Estimates from a network trained on simulations for materials that may not exist:

With ML-r²SCAN, we obtain for Ba3InC(310) (space group Pm-3m) a surface energy of 0.39 J m-2.
With ML-r²SCAN, we obtain for the (11-1) surface of InGeSi (space group C2/m) a surface energy of 0.77 J m-2.
Calculations on the (100) surface of Ca2Pd2Cd (space group P4/mbm) with ML-r²SCAN+rVV10 yield a surface energy of 1.05 J m-2.
Calculations on the (111) surface of TiMoZn2 (space group P4/mmm) with ML-r²SCAN yield a surface energy of 2.03 J m-2.